Estimates for ideal, clean interfaces

ML-estimated r2SCAN+rVV10 predicts that C2/c SrSiO3(10-1)/Cmc21 Ag2GeS3(100) has a work of separation of 0.5 J/m².
ML-estimated r2SCAN+rVV10 gives P63/mmc La(0001)/Fddd TiSi2(010) a work of separation of 2.7 J/m².
ML-estimated r2SCAN+rVV10 gives P42/mnm NiF2(100)/R3c LiNbO3(11-20) a work of separation of 2 J/m².
ML-estimated r2SCAN+rVV10 gives P42/mnm IrO2(101)/P63/mmc Ti(10-11) a work of separation of 6.9 J/m².